Surrogate-model predictions

crystal; theory; work of separation [J/m²]
P6/mmm YSi2(11-20) on Fm-3m Ag(110); surrogate r2SCAN+rVV10; 1.64